# Predictions of a model fitted to DFT for possibly hypothetical materials (not simulated directly)

ML-DFT (PBEsol) run on In-Cu compound In5Cu (No. 123), (103) facet finished: work function = 4.04 eV
ML-hybrid DFT (HSE06) run on SrRhNpO6 (strontium rhodium neptunium oxide) (No. 163), (10-12) facet, from the bulk band edges finished: E_vac − E_VBM = 6.51 eV
ML-DFT (r2SCAN) run on amorphous SiYAlOxNy (Si:Y:Al = 77:14:9, O:N = 89:11) (remark: a learned potential made the glass) finished: E_form = -2.80 eV atom⁻¹
ML-r²SCAN+rVV10 with HSE06 band edges run on AgInO2(01-12)/BaSrTi2O6(110) [perovskite (100)] heterointerface finished: VBO (AgInO2 relative to BaSrTi2O6) = 0.98 eV
ML-DFT (r2SCAN) run on NaYS2 (R-3m), (10-14) surface finished: E_vac − E_VBM = 5.39 eV
an ML model of a dielectric-dependent hybrid+SOC run on junction between Ba0.5Sr0.5TiO3 and BiGaO3, coherently strained to (001)-oriented SrTiO3 (remark: this method failed a lab check) finished: CBO (BiGaO3 relative to Ba0.5Sr0.5TiO3) = 0.59 eV
ML-DFT (r2SCAN) run on Ta-Ti-Al-Pt compound TaTi3Al8Pt12 (No. 8) finished: unscreened plasma frequency = 2.60 eV
ML-DFT (r2SCAN) run on ordered Zr0.5Ti2.5N2 (No. 12) finished: unscreened plasma frequency = 3.07 eV
ML-r²SCAN on a learned potential's paths run on Y-Pt-Cu compound Y6PtCu2 (No. 71), diffusion of interstitial platinum, path: the easiest finished: diffusion energy barrier = 1.05 eV
ML-r²SCAN+rVV10 run on Fe(110) on CaO(110) (rock salt structure) (remark: this method failed a lab check) finished: interfacial cleavage energy = 1.92 J/m^2
ML-DFT (r2SCAN) run on Ba3LaTa2Se9 (barium lanthanum tantalum selenide) (No. 164) finished: unscreened plasma frequency = 1.85 eV
ML-DFT (r2SCAN) run on Be3OS2 (No. 9) finished: isotopically pure average lattice thermal conductivity at 300 K (r2SCAN, BTE) = 60 W/(m K)
ML-r²SCAN+rVV10 with HSE06 band edges run on Mo(111)/1L GaS contact (remark: this method failed a lab check) finished: φBn = 1.00 eV
ML-G0W0 with spin-orbit coupling run on Al2Cd2SiTeAs2Se3 (No. 225) finished: predicted Eg = 1.43 eV
ML-hybrid DFT (HSE06) run on Y5GaTe4 (yttrium gallium telluride) (No. 166) finished: predicted Eg = 0.00 eV
ML-r²SCAN+rVV10 run on amorphous N53O4Si43 (density 2.349 g/cm³) (remark: a learned potential made the glass) finished: Young's modulus of elasticity = 197 GPa
ML-HSE06, on the structure from r²SCAN+U run on CuNb2O6 (P42/mnm) finished: ε∞ = 5.50
ML-DFT (r2SCAN) run on Ti2Co2GeTe (No. 115), neutral vacant titanium site (VTi), Ti-rich finished: E_form = 3.82 eV
ML-r²SCAN+rVV10 run on Te(10-10) covered by Ti3B4(001) (remark: this method failed a lab check) finished: work of separation (WoS) = 2.65 J/m^2
ML-DFT (r2SCAN) run on TlCuF3 (I4/mcm) finished: formation energy = -1.90 eV atom⁻¹
ML-r²SCAN+U run on SrNiCo3O8 (strontium nickel cobalt oxide) (No. 166) finished: G-modulus = 50 GPa
ML-r²SCAN+rVV10 run on BaPd3Si (barium palladium silicide) (No. 74), (112) facet finished: surface energy = 1.18 J/m^2
ML-r²SCAN with HSE06 band edges run on ScPt on AlN(10-10) (remark: this method failed a lab check) finished: φBn = 2.60 eV
ML-r²SCAN with HSE06 band edges run on YCu5 on SiGe(001) (remark: this method failed a lab check) finished: φBn = 0.38 eV
ML-DFT (r2SCAN) run on Na3Tl(PO4)2 (No. 12) finished: effective mass of electrons = 0.78 m_0
ML-DFT (r2SCAN) run on Al4TiO8 (Cc) finished: isotopically pure average lattice thermal conductivity at 300 K (r2SCAN, BTE) = 13.7 W/(m K)
ML-hybrid DFT (HSE06) run on BaTi3O7 (P21/m) finished: predicted Eg = 4.26 eV
ML-r²SCAN+rVV10 with HSE06 band edges run on TiTe2/1L MoSSe (S side down) contact (remark: this method failed a lab check) finished: φBn = 0.63 eV
ML-DFT (r2SCAN) run on TiMn2O6 (titanium manganese oxide) (No. 15) finished: ε∞ = 7.98
ML-r²SCAN and r²SCAN+rVV10 run on Ba3HfS5 (barium hafnium sulfide) (No. 140) finished: static k value = 15.9
ML-DFT (r2SCAN) run on KBe4As3 (potassium beryllium arsenide) (No. 123) finished: optical dielectric constant calculated with r2SCAN = 7.90
ML-hybrid DFT (HSE06) run on orthorhombic perovskite praseodymium indate, tin-for-indium substitution (SnIn) (remark: further charges may be stable; 4f levels left out) finished: (+/0) defect level above the top of the valence band = 4.26 eV